Ba<sub>11</sub>Sc<sub>6</sub>Te<sub>3</sub> (I4/mcm, no. 140), (001) face
functional: ML-RPBE
adsorption energy of N by RPBE: -1.87 eV

K<sub>3</sub>IBr<sub>2</sub> (P-3m1, no. 164)
functional: ML-r²SCAN+rVV10
mean electron mass: 0.37 m_e

Mg<sub>2</sub>ZnF<sub>8</sub> (P-1, no. 2)
functional: ML-DFT (r2SCAN)
shear modulus: 28.7 GPa

AgLaSb<sub>2</sub>O<sub>7</sub> (Imma, no. 74), (110) face
functional: ML-DFT (r2SCAN)
surface energy: 1.21 J/m2

In<sub>2</sub>SbAsTe<sub>2</sub> (Cc, no. 9)
functional: ML-hybrid DFT (HSE06)
predicted band gap: 0.62 eV

interface of NaSb<sub>0.5</sub>Ta<sub>0.5</sub>O<sub>3</sub> with BiSc<sub>0.25</sub>Al<sub>0.75</sub>O<sub>3</sub>, strained to La<sub>0.5</sub>Bi<sub>0.5</sub>ScO<sub>3</sub> (001)
functional: an ML model of a dielectric-dependent hybrid + spin-orbit coupling
remark: this method failed a lab check
hole barrier from the first layer into the second: -0.99 eV

ZrMoGa<sub>3</sub> (C2/m, no. 12)
functional: ML-DFT (r2SCAN)
plasma frequency: 2.69 eV

Mg4Ni5Sb4 (R3m)
functional: ML-DFT (r2SCAN)
predicted band gap: 0.00 eV